Rough figures, taken from calculations and perturbed at random

| Crystal | Symmetry | System | Theory | Remark | Result |
|---|---|---|---|---|---|
| GaP | F-43m | In migration by the interstitial mechanism, zinc-blende, charge +1 | approximate HSE06 | - | migration enthalpy (in all three dimensions) 1.22 eV |
| rhombohedral LaAlO3 | - | diffusing Pt interstitials, q = 0 | approximate r2SCAN | - | diffusion barrier (in all three dimensions) 1.04 eV |
| ZnSe | F-43m | interstitial N diffusion, zinc-blende, charge +1, unpaired electrons: 2 | approximate r2SCAN | If the spin changes on the way, to 0 unpaired electrons, the barrier in r2SCAN could be as low as 0.99 eV; If the spin changes on the way, to 0 unpaired electrons, the barrier in HSE06 could be as low as 1.06 eV; In r2SCAN, in the smaller cell, this record's own spin lies at only 0.99 eV at the highest saddle of the path with 0 unpaired electrons | migration barrier (in all three dimensions) 1.43 eV |
| Y2O3 | Ia-3 | Al atom at an interstitial site in the +1 charge state, bixbyite | approximate r2SCAN | - | migration barrier (in all three dimensions) 0.44 eV |
| β-Ga2O3 | - | vacancy-mediated Be_Ga (V_Ga partner), q = -4 | approximate HSE06 | The guest and the vacancy have formal charges of one sign, so they may repel, and be kept together only by the definition | migration enthalpy (along [0 0 1]) 1.6 eV |
| fcc Al | - | N interstitial | approximate r2SCAN | - | long-range migration barrier (in all three dimensions) 0.8 eV |
| HfO2 | - | P on interstitial sites, q = -1, monoclinic | approximate r2SCAN | - | hopping barrier for long-range diffusion (within the (1 0 0) plane) 1.65 eV |
| Si | Fd-3m | F interstitial in charge state +1, diamond-cubic | approximate r2SCAN | At the lowest form or the saddle a carrier is only weakly bound, and spreads over much of the supercell | migration barrier (in all three dimensions) 2.18 eV |
| WS2 | P63/mmc | N on the S site paired with a S vacancy carrying total charge +1, bulk 2H | approximate HSE06 | - | diffusion barrier (within the (0 0 1) plane) 3.6 eV |
| rock-salt MgO | - | Li interstitial carrying total charge +1 | approximate HSE06 | - | diffusion barrier (in all three dimensions) 1.89 eV |
| BN | - | interstitial Pt atom [0], zinc-blende | approximate r2SCAN | - | hopping barrier for long-range diffusion (in all three dimensions) 4.62 eV |
| zinc-blende InP | - | +1 state of interstitial Ru, unpaired electrons: 3 | approximate HSE06 | The search reached its limit of time before it had tried every likely hop, so a lower path is likelier than usual | kinetic barrier to long-range diffusion (in all three dimensions) 0.28 eV |
| ZrO2 | P21/c | diffusing Mo interstitials with charge +2, monoclinic, unpaired electrons: 2 | approximate HSE06 | In HSE06 the form with 0 unpaired electrons is 0.13 eV lower, and its own barrier is 3.35 eV | kinetic barrier to long-range diffusion (along [1 0 1]) 2.36 eV |